Estimated by a model fitted to DFT

Compound	Theory	Remark	Interface separation energy [J m-2]
P63/mmc Mg(10-11) on R-3m CaGa2As2(11-20)	ML-estimated r2SCAN+rVV10	this method failed a lab check: work of separation	1.24
C2/m CoGe(100) on P4/mbm YB4(001)	ML-estimated r2SCAN+rVV10	-	2.84
lanthanum antimonide (100) on tin (110)	ML-estimated r2SCAN+rVV10	-	0.95
Pnma TiSi(001) on Pnma Cr3C2(101)	ML-estimated r2SCAN+rVV10	-	3.68